| Compound | Symmetry | Method | Remark | Result |
|---|---|---|---|---|
| InₓAl₁₋ₓAs (x = 0.3125)/Cd₀.₆₈₇₅Mg₀.₃₁₂₅Se₀.₈₁₂₅Te₀.₁₈₇₅ interface on In₀.₂₅Al₀.₇₅As(001) | - | ML-HSE06 with spin–orbit coupling | this method failed a lab check | electron barrier from the first layer into the second -0.67 eV |
| cubic MgAg(111)/C-type Gd₂O₃(110) | - | ML-r2SCAN+rVV10 with HSE06 band edges | this method failed a lab check; 4f levels left out | electron barrier 1.21 eV |
| trigonal Cr₂Mo₃Ir₃ | P3, no. 143 | ML-r2SCAN | - | plasma frequency 2.96 eV |
| monoclinic KMgSc₃Mn₃AsO₁₃ | C2, no. 5 | ML-r2SCAN | - | shear modulus 46.9 GPa |